# Properties predicted by machine learning for possibly hypothetical materials (not simulated directly)

[ML-r2SCAN] La9Bi3Sb4S12 (Aem2, orthorhombic), absolute temperature 300 K: isotope-pure lattice thermal conductivity (LTC) = 2.39 W m⁻¹ K⁻¹
[ML-r²SCAN+rVV10] CdSiN2 (I-42d, tetragonal): κ_L (avg., isotopically pure, 300 K, r2SCAN-BTE) = 28.8 W m⁻¹ K⁻¹
[ML-r2SCAN] Ba3(AsO4)2 (R-3m, rhombohedral), absolute temperature 300 K: isotope-pure lattice thermal conductivity (LTC) = 1.42 W m⁻¹ K⁻¹
[ML-r2SCAN] Sr5Ga6O14 (Cmc21): κ_L (avg., isotopically pure, 300 K, r2SCAN-BTE) = 1.84 W m⁻¹ K⁻¹
[ML-r²SCAN+rVV10] Na2Cu2US4 (C2/m, monoclinic), absolute temperature 300 K: isotope-pure lattice thermal conductivity (LTC) = 1.79 W m⁻¹ K⁻¹
[ML-r2SCAN] ordered Sr0.5Ba0.5TiN2 (P4mm, tetragonal), absolute temperature 300 K: isotope-pure lattice thermal conductivity (LTC) = 7.5 W m⁻¹ K⁻¹
[ML-r2SCAN] CaPtF5 (P1, triclinic), absolute temperature 300 K: isotope-pure lattice thermal conductivity (LTC) = 1.58 W m⁻¹ K⁻¹
[ML-r²SCAN+rVV10] Cs2TlInSb2 (P-1): κ_L (avg., isotopically pure, 300 K, r2SCAN-BTE) = 0.41 W m⁻¹ K⁻¹
[ML-r2SCAN] Al3B2SbSe6F6 (C2/c, monoclinic), absolute temperature 300 K: isotope-pure lattice thermal conductivity (LTC) = 2.09 W m⁻¹ K⁻¹
[ML-r²SCAN+rVV10] ZnAlSnAs3 (Imm2, orthorhombic), absolute temperature 300 K: isotope-pure lattice thermal conductivity (LTC) = 20.0 W m⁻¹ K⁻¹
[ML-r²SCAN+U] Li2Fe(SeO4)2 (P21/c), at 300 K: isotope-pure lattice thermal conductivity (LTC) = 2.22 W m⁻¹ K⁻¹
[ML-r²SCAN+rVV10] Y3AsTe3 (P6_3/m, hexagonal), absolute temperature 300 K: isotope-pure lattice thermal conductivity (LTC) = 2.21 W m⁻¹ K⁻¹
[ML-r2SCAN] löllingite (FeAs2): κ_L (avg., isotopically pure, 300 K, r2SCAN-BTE) = 41 W m⁻¹ K⁻¹
[ML-r2SCAN] Li2VO2(PO4) (Pna2_1, orthorhombic), absolute temperature 300 K: isotope-pure lattice thermal conductivity (LTC) = 2.24 W m⁻¹ K⁻¹
[ML-r2SCAN] Cs4BaP6O18 (P31c, trigonal), absolute temperature 300 K: isotope-pure lattice thermal conductivity (LTC) = 0.57 W m⁻¹ K⁻¹
[ML-r2SCAN] Sr2BiNbO6 (P2_1/c, monoclinic): κ_L (avg., isotopically pure, 300 K, r2SCAN-BTE) = 1.78 W m⁻¹ K⁻¹